{"formula": "FeTe2CO2(113) surface", "sg": "Amm2", "xc": "ML-r²SCAN", "surface energy [J/m²]": 0.15}
{"formula": "Pt2CeO4(001) surface", "sg": "I41/a", "xc": "ML-GGA-PBEsol", "surface energy [J/m²]": 1.59}
{"formula": "Ag4Cu10Zn11AlLa(010) surface", "sg": "Pmn21", "xc": "ML-r²SCAN", "surface energy [J/m²]": 1.15}
{"formula": "ZnMgSiGeAs4(100) surface", "sg": "P-1", "xc": "ML-r²SCAN", "surface energy [J/m²]": 0.66}
{"formula": "In4CdAs4Te(10-11) surface", "sg": "R3m", "xc": "ML-r²SCAN+rVV10", "surface energy [J/m²]": 0.74}
{"formula": "Cd2CaSrO4(01-12) surface", "sg": "R-3m", "xc": "ML-r²SCAN", "surface energy [J/m²]": 0.90}
{"formula": "C11H16N2O5S(010) surface", "sg": "P-1", "xc": "ML-r²SCAN+rVV10", "surface energy [J/m²]": 0.14}
{"formula": "Sc3CuO5(010) surface", "sg": "Pbam", "xc": "ML-r²SCAN+U", "surface energy [J/m²]": 1.06}